Nb4Ru5Ga [P4/mmm] by ML-r2SCAN meta-GGA → elastic modulus c44 72.5 GPa
SnSrS₂ [P4/mmm, #123] by ML-r²SCAN+rVV10 → elastic modulus c44 15.9 GPa
BaMnCoSi₂ [I4̄m2, #119] by ML-r2SCAN meta-GGA → elastic modulus c44 49.9 GPa
Y₃InTe₆ [I4₁/amd, #141] by ML-r2SCAN meta-GGA → elastic modulus c44 14.9 GPa
CsTlSe₂I₆ [C2/m, #12] by ML-r²SCAN+rVV10 → elastic modulus c44 5.1 GPa
MgTiO₃ [Imma, #74] by ML-r2SCAN meta-GGA → elastic modulus c44 104.1 GPa
TiNb₆Co [Amm2, #38] by ML-r2SCAN meta-GGA → elastic modulus c44 40.6 GPa
Mg₃CdHg₄S₈ [C2/c, #15] by ML-r2SCAN meta-GGA → elastic modulus c44 17.0 GPa
La₈YbAg₆Sn₂Au₃ [R3, #146] by ML-r2SCAN meta-GGA → elastic modulus c44 21.5 GPa
C₅H₁₅B₁₀IO₂ [P1̄, #2] by ML-r²SCAN+rVV10 → elastic modulus c44 5.8 GPa
Ba₂LaSc₃O₁₂ [R3̄m, #166] by ML-r2SCAN meta-GGA → elastic modulus c44 39.5 GPa
ScZrNiIr [F4̄3m, #216] by ML-r2SCAN meta-GGA → elastic modulus c44 59.7 GPa
CsBa₂TlPb₂Br₁₀ [P1̄, #2] by ML-r²SCAN+rVV10 → elastic modulus c44 8.1 GPa
Be₃H₁₀Cl₃NSn [P2₁, #4] by ML-r²SCAN+rVV10 → elastic modulus c44 6.5 GPa
CsTlSe [P4/nmm, #129] by ML-r²SCAN+rVV10 → elastic modulus c44 5.7 GPa
Rh₂AgB₂ [I4/mmm, #139] by ML-r2SCAN meta-GGA → elastic modulus c44 74.4 GPa